Machine-learning estimates, not calculations

We ran ML-HSE on substitutional Bi complexed with interstitial N (Bi_C–N_i) in carbon (No. 227) and found that its binding energy (positive if they attract) (Bi_C(+1) + N_i(0) → Bi_C–N_i(+1)) is 0.69 eV.

When Ge on Si's site next to Pt on Si's site in 4H-SiC (P63mc) is calculated with estimated HSE, the binding energy (positive if they attract) (Ge_Si(0) + Pt_Si(-1) → Ge_Si–Pt_Si(-1)) is -0.06 eV.

We ran ML-predicted HSE on P at the Hf position complexed with interstitial Cu (P_Hf–Cu_i) in monoclinic hafnium dioxide and found that its binding energy (positive if they attract) (between neutral defects) is 2.78 eV.

When interstitial F complexed with a N self-interstitial (F_i–N_i) in gallium mononitride is calculated with ML-predicted HSE, the binding energy (positive if they attract) (F_i(-1) + N_i(0) → F_i–N_i(-1)) is 0.58 eV.

When Ca on Al's site next to Zn on Al's site in α-Al2O3 (R-3c) is calculated with ML-estimated HSE, the binding energy (positive if they attract) (Ca_Al(-1) + Zn_Al(0) → Ca_Al–Zn_Al(-1)) is 0.39 eV.

We ran estimated HSE on Ga at the Zr position complexed with interstitial Li (Ga_Zr–Li_i) in monoclinic zirconium oxide and found that its binding energy (positive if they attract) (Ga_Zr(-1) + Li_i(+1) → Ga_Zr–Li_i(0)) is 0.84 eV.

When P at the Si position complexed with interstitial Cu (P_Si–Cu_i) in alpha-quartz silicon(IV) oxide (No. 154) is calculated with surrogate HSE, the binding energy (positive if they attract) (P_Si(+1) + Cu_i(+1) → P_Si–Cu_i(+2)) is -1.29 eV.

We ran estimated HSE on In at the Al position complexed with Nb at the Al position (InAl–NbAl) in aluminium nitride and found that its binding energy (positive if they attract) (In_Al(0) + Nb_Al(+1) → In_Al–Nb_Al(+1)) is 0.06 eV.